# ML estimates for possibly hypothetical materials

formula  symmetry  system  theory  remark  result
Li3Mg2Si5  R-3  neutral Mg vacancy, Mg-rich  ML-r2SCAN meta-GGA  -  ΔE<sub>f</sub> 1.21 eV
TiPt<sub>8</sub>/AlGaSb<sub>2</sub> (001) stack  -  -  ML-r2SCAN meta-GGA  -  interfacial energy -0.82 J m⁻²
As2 Mg1 S4  No. 12  -  ML-r2SCAN+rVV10  -  effective hole mass 0.87 m0
Al1 O6 Y3(111)  No. 206  -  ML-r2SCAN meta-GGA  -  VBM depth below vacuum 5.60 eV
amorphous germanium-antimony-tellurium-selenium (9 at.% Ge, 12 at.% Sb, 20 at.% Te and 59 at.% Se)  -  -  ML-r2SCAN+rVV10  a learned potential made the glass  formation energy relative to the pure elements -0.06 eV per atom
P-31c Ti3O(0001) on R3m MoS2(0001)  -  -  ML-r2SCAN+rVV10  this method failed a lab check  work of interfacial separation 2.37 J m⁻²
F1 Hf1 La1 O3  No. 9  -  ML-r2SCAN meta-GGA  -  static dielectric constant 22.8
cubic Nb<sub>3</sub>Ge (110) on top of rhombohedral B (11-20), lattice match 2  -  -  ML-r2SCAN+rVV10  this method failed a lab check  work of interfacial separation 4.63 J m⁻²